Neural-network predictions for known or invented materials (not calculations).

According to ML-r2SCAN+rVV10, rhombohedral Ag3O6Sn7Te6 [R-3m] has a density of states at the Fermi level with spin-orbit coupling of 0.224 per eV per atom.

According to ML-DFT (r2SCAN), Hf3O3N2 [Cmcm] has an estimated change in the smallest direct energy gap per unit volumetric strain of -1.11 eV.

At the ML-DFT (r2SCAN) level, cubic BiFe3Sb2Ti3 [F-43m] shows a K of 101 GPa.

According to ML-DFT (r2SCAN), tetragonal Ge3Ir4NbSr2 [P-4m2] has a stiffness coefficient c66 of 75.3 GPa.

According to ML-DFT (r2SCAN), hexagonal AsC2GeHf4 [P-6m2] has a plasma frequency along the direction where it is highest of 4.59 eV.

According to ML-r2SCAN+rVV10, orthorhombic Ag3Cl8Ta [C222] has an E(VB) − E(VB−1) of 0.371 eV.

At the ML-DFT (r2SCAN) level, orthorhombic OSeSrZn [Cmc2_1] shows a hydrostatic charge coefficient d_h (absolute value) of 1.64 pC/N.

According to ML-DFT (r2SCAN), tetragonal Ag12CuIn3 [P4/mmm] has an intensity reflection coefficient at 450 nm of 68.5 %.

At the ML-r2SCAN and HSE06 level, triclinic Hf14NbO32Zr [P1] shows a total infrared absorption intensity of 41057 km/mol.

At the ML-r2SCAN with HSE06's shift level, amorphous Zr–Te–O–N (24 at.% Zr, 10.8 at.% Te, 56 at.% O and 9.1 at.% N) (remark: a learned potential made the glass; this method failed a lab check) shows a refractive index at a wavelength of 633 nm of 2.263.

According to ML-DFT (r2SCAN), orthorhombic BaBr2O6 [Fdd2] has a polaronic hole mass of 16.4 m_0.

According to ML-DFT (r2SCAN), monoclinic Ca2Ir3MgPd4 [P2/m] has a lowest plasma frequency ω_p of 2.79 eV.

At the ML-DFT (r2SCAN) level, hexagonal CaRh4Sn6 [P6_3mc] shows an intensity reflection coefficient at 550 nm of 51.3 %.

According to ML-DFT (r2SCAN), CoZr2S4 [Fd-3m] has a reflectance at the dip minimum of 21.6 %.

According to ML-DFT (r2SCAN), tetragonal GeMg2P4Sn [I-4] has a first-order pressure coefficient of the electronic gap of 31 meV/GPa.

According to ML-DFT (r2SCAN), monoclinic Ag4Ga2Mg2Zn [C2/m] has an estimated band gap including spin-orbit coupling of 0.00 eV.

At the ML-DFT (r2SCAN) level, tetragonal Fe2Ga12La9Pt2 [I4/mcm] shows a normalized volume derivative of the magnetic moment, (V/M)(dM/dV) of 0.97.

According to ML-DFT (r2SCAN), tetragonal Ge4HfPt3Y2 [P-4m2] has an ε″ (interband, 0.75 eV) of 30.0.

According to ML-r2SCAN+rVV10, tetragonal La2PSc2Te2 [I4/mmm] has a DOS at E_F of 0.78 per eV per atom.

According to ML-r2SCAN shifted to the HSE06 gap, Ba3PuO6 [P21/c] has a photon energy at which the direct absorption coefficient reaches 1 μm⁻¹ of 3.24 eV.

At the ML-r2SCAN+U shifted to the HSE06 gap level, monoclinic Co2Mg2NiO8 [C2] shows a photovoltaic efficiency limit of a 0.5 μm film from direct optical transitions of 14.9 %.

According to ML-DFT (r2SCAN), monoclinic InPt2Rh2 [C2/m] has a lowest plasma frequency ω_p of 3.23 eV.

According to ML-r2SCAN+U, orthorhombic Cs3O4Pd [Fmm2] has a longitudinal wave speed c_L of 3.01 km/s.

According to ML-DFT (r2SCAN), Y2Ni2Cu [P312] has an intensity reflection coefficient at 550 nm of 57.1 %.